All results below come from a machine-learned surrogate that estimates what the named method would give; none is a calculation or measurement. Some random noise has been added.

Note on the Al(111)/HfSi2(111) (C49 structure) boundary decorated with N at 0.38 monolayer coverage (remark: this method has passed no lab check, and failed one on pairs that react): interfacial work of separation with surrogate r2SCAN+rVV10 is 1.4 J/m2.
The surrogate r2SCAN+rVV10 result for the work of separation (relaxed, with the impurity staying on whichever surface gives the lower energy) of the interface between Au(111) and rutile-type SnO2(101) containing 11.0 B atoms per square nanometre (remark: this method failed a lab check: a work of adhesion's change between two substrates) is 1.5 J/m2.
Modelling Ti-ended Ti5Si3(0001) (Mn5Si3 structure) coated with Sr(001), with 2.1 atoms of H per square nanometre at the boundary (remark: this method has passed no lab check, and failed one on pairs that react) with surrogate r2SCAN+rVV10, one finds that the relaxed film-substrate work of separation is 1.53 J/m².
Note that the surrogate r2SCAN+rVV10 work of adhesion (energy per area to part the interface into relaxed surfaces, leaving the impurity where the energy is lower) for the Sn(100)/Hf-ended orthorhombic perovskite-type SrHfO3(101) junction incorporating 13.6 H atoms per square nanometre (remark: this method failed a lab check: a work of adhesion's change between two substrates) is 0.32 J/m2.
Going by surrogate r2SCAN, the relaxed work of separation (cost per unit area of detaching the film, with the impurity on the more favourable face) for a film of Ag(001) on TaN(10-10) (tungsten carbide structure) with H at an areal density of 6.5 nm^-2 at the interface (remark: not checked against measurements) should be about 0.32 J/m².
What does surrogate r2SCAN+rVV10 give for the relaxed separation energy per unit area of fluorite-type SrF2(111) coated with Ni(001), with 3/4 ML of Cl at the boundary (remark: this method failed a lab check: a work of adhesion's change between two substrates)? 0.5 J/m2.
The relaxed separation energy per unit area obtained with surrogate r2SCAN+rVV10 for Sn(100)/rock salt-type ZrN(001) with an amount of O equivalent to 3/4 ML between film and substrate (remark: this method has passed no lab check, and failed one on pairs that react) is 0.32 J/m².
Question: For an overlayer of Rh(001) on HfO2(100) (polar orthorhombic hafnia structure) with an amount of C equivalent to 0.62 ML at the buried interface (remark: not checked against measurements), what is the work of separation (relaxed, with the impurity staying on whichever surface gives the lower energy) in surrogate r2SCAN? Answer: 0.1 J/m².
Note that the surrogate r2SCAN+rVV10 interfacial work of separation (both surfaces relaxed, impurity retained by the one that binds it more strongly) for the Sb(0001)/rock salt-type NaCl(001) boundary decorated with F at an areal density of 8.9 nm^-2 (remark: this method failed a lab check: a work of adhesion's change between two substrates) is 0.2 J/m².
With surrogate r2SCAN+rVV10, the relaxed film-substrate work of separation for the CuPd(110)/LaAlO3(10-14) (rhombohedral perovskite structure) junction incorporating Cl impurities at 1.1e15 cm⁻² (remark: this method failed a lab check: a work of adhesion's change between two substrates) is 1.0 J/m2.
Result for a film of Os(0001) on Al2O3(0001) (corundum structure) with 6.4 N atoms per square nanometre at the interface (remark: this method failed a lab check: a work of adhesion's change between two substrates), surrogate r2SCAN+rVV10 level, relaxed work of adhesion: 1.2 J/m².
The interfacial work of separation (both surfaces relaxed, impurity retained by the one that binds it more strongly) that surrogate r2SCAN assigns to the Bi(0001)/ThO2(111) (fluorite structure) interface with Cl at an areal density of 10.7 nm^-2 (remark: not checked against measurements) is 0.4 J/m².
For the interfacial work of separation of the Co(0001)-on-WSi2(001) (molybdenum disilicide structure) interface carrying 9.7 H atoms per square nanometre (remark: this method has passed no lab check, and failed one on pairs that react), surrogate r2SCAN+rVV10 yields 2.6 J/m².
The surrogate r2SCAN+rVV10 result for the work of adhesion (energy per area to part the interface into relaxed surfaces, leaving the impurity where the energy is lower) of an overlayer of Mo(110) on TaN-ended Ta2N(11-21) (ε-Fe2N structure) with Ti at 0.75 monolayer coverage at the buried interface (remark: this method has passed no lab check, and failed one on pairs that react) is about 4.7 J/m2.
Method: surrogate r2SCAN+rVV10; property: relaxed work of separation (cost per unit area of detaching the film, with the impurity on the more favourable face); structure: a film of Ta(110) on baddeleyite-type HfO2(-111) with 9.2 Cl atoms per square nanometre at the interface (remark: this method failed a lab check: a work of adhesion's change between two substrates); value: 0.45 J/m2.
